# Surrogate-model predictions

| Crystal | Symmetry | System | Theory | Median mean free path (MFP) of heat-conducting phonons [nm] |
|---|---|---|---|---|
| NaLi₂Mn₃V₃O₁₂ | P1, triclinic | at T = 300 K | ML-r²SCAN+U | 18.9 |
| Ag₃MnO₃ | Pnma, orthorhombic | at T = 300 K | ML-r²SCAN+U | 4.7 |
| V₂S₃ | P1̄, triclinic | at T = 300 K | ML-DFT (r2SCAN) | 21.4 |
| Ag₂CoGaF₇ | Imma, orthorhombic | at T = 300 K | ML-r²SCAN+U | 1.84 |
| Na₂CeUS₄ | P2/m, monoclinic | at T = 300 K | ML-DFT (r2SCAN) | 23.0 |
| Cu₂HfO₅ | Imm2, orthorhombic | at T = 300 K | ML-DFT (r2SCAN) | 39 |
| LaAlSbAs | R3m, rhombohedral | at T = 300 K | ML-r²SCAN+rVV10 | 41 |
| Gd₂Sr₂O₅ | P4₂/m, tetragonal | at T = 300 K | ML-DFT (r2SCAN) | 24.9 |
| Sr₂SiF₈ | C2/m, monoclinic | at T = 300 K | ML-DFT (r2SCAN) | 11.4 |
| CdGeSbP | Cc, monoclinic | at T = 300 K | ML-r²SCAN+rVV10 | 193 |
| Cs₂Rb₂CaU₂PbS₈ | P2₁/m, monoclinic | at T = 300 K | ML-r²SCAN+rVV10 | 15.9 |
| HgInAlS₄ | I4̄, tetragonal | at T = 300 K | ML-DFT (r2SCAN) | 73 |
| ClGdO₂ | P6₃/mmc, hexagonal | at T = 300 K | ML-DFT (r2SCAN) | 16.9 |
| WAs2Te2 | R3m | at 300 K | ML-r²SCAN+rVV10 | 85 |
| YRh(BO₃)₂ | P2/c, monoclinic | at T = 300 K | ML-DFT (r2SCAN) | 44 |
| Cs₁₀Np₂SnS₁₅ | C2/m, monoclinic | at T = 300 K | ML-r²SCAN+rVV10 | 15.7 |